Approximate values from a learned model for materials that may not exist.

ML-DFT-r2SCAN run on Re on AlGaSb2(110) finished: energy per unit interface area = 1.28 J/m2
ML-DFT-r2SCAN run on YIr2 on GaN(000-1) finished: energy per unit interface area = 1.14 J/m2
ML-DFT-r2SCAN run on P3RuC4/InAlAs2 (001) finished: energy per unit interface area = 0.84 J/m2
ML-DFT-r2SCAN run on ZrZn2/6H-SiC (0001) finished: energy per unit interface area = 0.99 J/m2
ML-DFT-r2SCAN run on Sn4As3/silicon (001) finished: energy per unit interface area = 0.64 J/m2
ML-DFT-r2SCAN run on V3Pt on AlGaSb2(001) finished: energy per unit interface area = 0.96 J/m2
ML-DFT-r2SCAN run on PdGa5 on InP(110) finished: energy per unit interface area = 0.43 J/m2
ML-DFT-r2SCAN run on titanium silicon carbide/gallium arsenide (110) finished: energy per unit interface area = -0.72 J/m2
ML-DFT-r2SCAN run on ZrIr2 on BAs(001) finished: energy per unit interface area = 1.02 J/m2
ML-DFT-r2SCAN run on HfNi2Ga on diamond(001) finished: energy per unit interface area = 3.75 J/m2
ML-DFT-r2SCAN run on Gd on GaP(001) finished: energy per unit interface area = -3.26 J/m2
ML-DFT-r2SCAN run on manganese monosilicide/β-Ga2O3 (001) finished: energy per unit interface area = 2.27 J/m2
ML-DFT-r2SCAN run on CuAl/silicon (110) finished: energy per unit interface area = 1.17 J/m2
ML-DFT-r2SCAN run on La2Ni3/diamond (001) finished: energy per unit interface area = 3.03 J/m2
ML-DFT-r2SCAN run on Re2P/AlGaAs2 (001) finished: energy per unit interface area = 1.55 J/m2
ML-DFT-r2SCAN run on titanium aluminum carbide 312/4H-SiC (0001) finished: energy per unit interface area = -1.47 J/m2